Estimated by a model fitted to DFT

Crystal	Space group	Case	Theory	Result
CaF2	Fm-3m	substitutional Mn on the Ca sublattice paired with the Ca vacancy	ML-estimated HSE06	binding energy in the neutral charge state 3.29 eV
4H-SiC	P63mc	complex of the B-on-C substitution and substitutional N on the Si site at nearest-neighbour separation	surrogate HSE06	reaction energy gain for B_C(-1) + N_Si(0) → B_C–N_Si(-1) 1.31 eV
C	Fd-3m	extra, interstitial Cu atom beside S on the C site	estimated HSE06	Fermi-level-dependent binding energy at the valence band's top -2.4 eV
alpha-quartz SiO2	P3221	Sn on Si's site next to a vacancy of Si	ML-estimated HSE06	binding energy of the complex formed via Sn_Si(0) + v_Si(-4) → Sn_Si–v_Si(-4) 1.31 eV
anatase TiO2	-	Mg on Ti's site next to S on O's site	ML-HSE06	Fermi-level-dependent binding energy at the conduction band's bottom 0.15 eV
sinoite (Si2N2O)	-	substitutional B on the Si site next to Sc on the Si sublattice	surrogate HSE06	complex binding energy for total charge -1 0.74 eV
wurtzite ZnO	P63mc	nearest-neighbour pair of the Cl-on-O substitution and C substituting for O	surrogate HSE06	binding energy for E_F pinned at the valence band's top -1.43 eV
beta-Ga2O3	-	Te on O's site next to interstitial O	ML-predicted HSE06	pair binding energy (Te_O(+3) + O_i(+1) → Te_O–O_i(+4)) 1.36 eV